Surrogate-model predictions

| crystal | space group | system | theory | remark | result |
|---|---|---|---|---|---|
| Si3N4 | P63/m | Hf(i)^0, β-phase | ML-predicted r2SCAN | - | migration barrier 0.68 eV |
| c-Si | - | Cr interstitial in the first coordination shell of an extra C atom between lattice sites | ML-estimated HSE06 | shallow levels aren't counted | thermodynamic charge transition level (+1/0) from the valence band 0.25 eV |
| HfO2 | P21/c | C_Hf–V_Hf pair, q = -4, monoclinic | ML-estimated r2SCAN | - | kinetic barrier to long-range diffusion 3.7 eV |
| alpha-Ge | - | Si_Ge-N_i complex | ML-estimated HSE06 | - | reaction energy gain for Si_Ge(0) + N_i(0) → Si_Ge–N_i(0) 0.49 eV |
| rock-salt MgO | - | O vacancy immediately neighbouring Re on the Mg sublattice | ML-estimated HSE06 | shallow levels aren't counted | ε(+3/+2) referenced to the valence band edge 2.59 eV |
| β-Ga2O3 | C2/m | interstitial Cu paired with a single Be atom replacing Ga at nearest-neighbour distance | ML-estimated HSE06 | - | neutral-state association energy 4.09 eV |
| 4H-SiC | P63mc | Ge_C-C_i pair | ML-predicted HSE06 | shallow levels aren't counted | location of ε(+1/0) above the valence band edge 1.75 eV |
| monoclinic ZrO2 | - | Zr vacancy and As occupying one O site on neighbouring sites | estimated HSE06 | - | binding energy of the -3 complex 3.02 eV |
| tetragonal SrTiO3 | I4/mcm | substitutional Sn on the Sr site directly beside the Sn_Sr substitutional defect | ML-estimated HSE06 | - | charge-neutral pair binding energy 0.18 eV |
| HfZrO4 | Pc | nearest-neighbor pair of Ti on the Zr site and a Se_O substitution, an ordered alloy | estimated HSE06 | - | energy lowering upon pairing, Se_O(+2) + Ti_Zr(0) → Se_O–Ti_Zr(+2) 0.92 eV |
| quartz-type GeO2 | - | B_Ge substitutional defect paired with interstitial K at nearest-neighbour distance | estimated HSE06 | shallow levels aren't counted | +1/0 charge-state transition energy above the VBM 1.13 eV |
| bulk 2H-MoS2 | - | complex of La substituting for Mo and substitutional Re on the Mo site at nearest-neighbour separation | ML-predicted HSE06 | - | association energy for La_Mo(-1) + Re_Mo(0) → La_Mo–Re_Mo(-1) 0.11 eV |
| α-quartz SiO2 | - | K_i defect adjacent to a vacant O site | surrogate HSE06 | - | neutral complex dissociation energy 1.57 eV |
| bixbyite In2O3 | - | Y on In's site next to a vacancy of O | ML-HSE06 | - | fixed-charge binding energy (q = +2) -0.14 eV |
| wurtzite AlN | - | Y replacing an Al atom next to Zn at an Al site | ML-estimated HSE06 | - | binding energy with pair and constituents neutral 0.16 eV |
| α-Al2O3 | - | C interstitial immediately neighbouring Mo at a site normally held by Al | ML-estimated HSE06 | - | binding energy (positive if they attract) (Mo_Al(+1) + C_i(0) → Mo_Al–C_i(+1)) 1.46 eV |
| wurtzite ZnO | P63mc | Ca_Zn-Ni_i pair | ML-estimated HSE06 | shallow levels aren't counted | position of the +1/0 level above the VBM 2.28 eV |
| rhombohedral LaAlO3 | R-3c | nearest-neighbor pair of a N_i interstitial and Nb replacing an Al atom | surrogate HSE06 | shallow levels aren't counted | position of the +1/0 level above the VBM 4 eV |
| zinc-blende GaSb | - | 1NN complex of one C atom in place of a host Sb atom with one Zr atom in place of a host Ga atom | ML-HSE06 | - | binding energy (Fermi level at the valence band's top) 0.48 eV |
| InP | F-43m | Zr on interstitial sites with charge +2, zinc-blende | ML-predicted r2SCAN | - | migration enthalpy 1.48 eV |
| zinc-blende CdTe | F-43m | first-neighbour pair formed by interstitial H and F at a site normally held by Te | surrogate HSE06 | - | binding energy (Fermi level at the valence band's top) 0.44 eV |
| cubic BN | - | As on B's site next to Cl on N's site | ML-HSE06 | - | binding energy of the pair in charge state +2 0.6 eV |
| alpha-GaN | - | Cu_i-H_i complex | ML-HSE06 | - | binding energy of the complex formed via Cu_i(+1) + H_i(+1) → Cu_i–H_i(+2) -0.1 eV |
| zinc-blende GaAs | - | 1NN complex of substitutional Ta on the Ga site with one Re atom in place of a host Ga atom | estimated HSE06 | - | binding energy (positive if they attract) (Re_Ga(-1) + Ta_Ga(0) → Re_Ga–Ta_Ga(-1)) 0.32 eV |
| hexagonal La2O3 | - | C on the La sublattice directly beside one Zn atom in place of a host La atom | ML-predicted HSE06 | shallow levels aren't counted | energy of the -4/-5 transition above the valence band top 4.5 eV |
| TiO2 | I41/amd | Cr atom at an interstitial site in the +2 charge state, anatase | estimated r2SCAN | - | migration barrier 1.01 eV |
| 2H-WS2 | P63/mmc | Ta at a site normally held by W and substitutional Sn on the W site on neighbouring sites | ML-HSE06 | - | reaction energy gain for Sn_W(0) + Ta_W(-1) → Sn_W–Ta_W(-1) -0.11 eV |
| ZnTe | F-43m | P on interstitial sites, q = +1, zinc-blende | ML-predicted r2SCAN | - | migration energy 0.55 eV |
| zinc-blende ZnS | - | Ti on Zn's site next to interstitial H | estimated HSE06 | - | fixed-charge binding energy (q = +2) -0.3 eV |